RhAgGa3 in Immm by ML-DFT (r2SCAN) => Drude plasma energy ħΩ_p 4.8 eV
lanthanum scandate/potassium tantalate interface (substrate: Ca0.5Pb0.5Sn0.5Ti0.5O3(001)) by an ML model of a dielectric-dependent hybrid + spin-orbit coupling (remark: this method failed a lab check) => Ec(KTaO3) - Ec(LaScO3) -2.6 eV